Properties predicted by machine learning for materials that may not exist.

ML-r2SCAN+U gives Y2Pt2O7 [Fd-3m] (at 300 K) a thermal-conductivity-weighted median phonon group velocity of 3.32 km s⁻¹.
ML-r²SCAN predicts that Zn3BeTe2S2 [P-43m, cubic] (at 300 kelvin) has a thermal-conductivity-weighted median phonon group velocity of 2.37 km s⁻¹.